{"formula": "YCu6As3Pb3O18", "sg": "I4/mmm", "xc": "ML-r²SCAN", "r2SCAN electronic dielectric constant": 5.27}
{"formula": "LiCa2InGe2", "sg": "Pnma", "xc": "ML-r²SCAN", "estimated Eg [eV]": 0.03}
{"formula": "Na3La2Y4Cu3Se12", "sg": "Ama2", "xc": "ML-r²SCAN", "r2SCAN electronic dielectric constant": 6.93}
{"formula": "Si0.52Ti0.48O0.33N1.11 glass", "xc": "ML-r²SCAN", "remark": "a learned potential made the glass", "ε(0)": 17.4}
{"formula": "P63/mmc Zn(0001) on I-42d AgInS2(110)", "xc": "ML-r2SCAN+rVV10 with HSE06 band edges", "remark": "this method failed a lab check", "Ec − EF at the interface [eV]": 0.11}
{"formula": "Ti3N2Se", "sg": "P63/mmc", "xc": "ML-r²SCAN", "resistivity ρ at 300 K [μΩ·cm]": 45.8}
{"formula": "hexagonal Ti3SiC2(0001) on cubic ZnS(100)", "xc": "ML-r2SCAN+rVV10", "remark": "this method failed a lab check", "W_sep [J/m^2]": 3.21}
{"formula": "InLaS3", "sg": "I41/a", "case": "In-site Zr", "xc": "ML-r2SCAN+rVV10 with HSE06 band edges", "remark": "further charges may be stable", "transition level ε(1+/0) measured from the VBM [eV]": 2.25}
{"formula": "BeCu on AlGaSb2(110)", "xc": "ML-r2SCAN with HSE06 band edges", "remark": "this method failed a lab check", "Ec − EF at the interface [eV]": 0.34}
{"formula": "Li2TaNbO6", "sg": "R3", "case": "Li-on-Nb antisite", "xc": "ML-r2SCAN with HSE06 band edges", "remark": "further charges may be stable", "transition level ε(1+/0) measured from the VBM [eV]": 1.73}
{"formula": "SiO2–Al2O3–P2O5 glass (70.1 mol% SiO2, 18.2 mol% Al2O3, 11.7 mol% P2O5)", "xc": "ML-r2SCAN+rVV10", "remark": "a learned potential made the glass", "energy of formation [eV atom⁻¹]": -2.90}
{"formula": "β-Ga2O3(-201)/V3Si interface", "xc": "ML-r²SCAN", "interfacial energy γ [J/m^2]": -0.68}
{"formula": "Tl4Ti3O12", "sg": "R3", "xc": "ML-r²SCAN", "estimated Eg [eV]": 1.27}
{"formula": "BaLi2MgCd3As4", "sg": "P42/mmc", "case": "temperature: 300", "xc": "ML-r²SCAN", "κL (avg., isotopically pure, 300 K, r2SCAN-BTE) [W/(m·K)]": 1.40}
{"formula": "amorphous Sr86P14 oxide", "xc": "ML-r2SCAN+rVV10", "remark": "a learned potential made the glass", "material density [g/cm3]": 4.37}
{"formula": "hexagonal Ru(10-10)/tetragonal Cu2HgGeS4(001) interface", "xc": "ML-r2SCAN+rVV10 with HSE06 band edges", "remark": "this method failed a lab check", "Ec − EF at the interface [eV]": 0.45}